Estimates, from a fitted model

For each compound: ML-estimated Debye temperature Θ_D [K]; ML-estimated atomic volume [Å³]; ML-estimated indentation hardness [HV]
NiPdHf | 281 15.3 522
Zr3Sb | 213 22 546
P4/mmm Mg2IrAl8 | 432 17.2 464
Im-3m TaW | 293 16.8 399
GaIrHf | 248 16.7 729
AgCu₄Gd | 265 15.3 518
P4/mbm Mn2.15Ir5B1.99Si0.01 | 294 12.3 672
Lu₂P₄Ru₇ | 359 14.5 988
AlNiSe | 295 16.2 447
CaCo₂Ge₁.₃Si₀.₇ | 415 15.9 686
Ta₃NSe₃ | 238 18.4 690
Mo₂Nd₂C₃ | 367 15.6 890
NaBi₀.₈Sb₀.₂ | 144 30 77
Zr₂.₁₁Ni₂Sn₀.₈₉ | 353 17.1 1121
GaInY | 269 23 294
Fe₀.₉₈Ni₀.₀₂ | 459 11.8 246
SmCr2Si2 | 405 16.9 659
Ru₃Re₇Sc₃ | 301 15.7 727
Al₁.₇₁Sb₀.₂₉Te₀.₀₀₆ | 348 20 265
Y7Nb9Ir | 227 23 311
Fe₃.₂₉Co₀.₀₁Sn | 322 13.8 378
FeLu₃SrKS₇ | 255 23 323
Li₂.₇₅Na₀.₂₅AuO₃ | 358 10.7 411
Mo₂V₅ | 375 14.2 442
Rh₂NbB₂ | 400 11.2 1506
Ga₀.₁₁Gd₁₀.₈₉Pd₄In₉ | 217 25 334
Li2MnGe | 362 14.9 304
Ca₃Al₁.₉Ga₀.₁P₄ | 407 22 543
Al₂LaLi (I4̄2d, No. 122) | 359 22 313
Ni₂CsS₂ | 198 22 225
Rh₃ScSi₂ | 460 14.4 1093
Ag₆YbH₃S₃F₆ | 192 14.5 153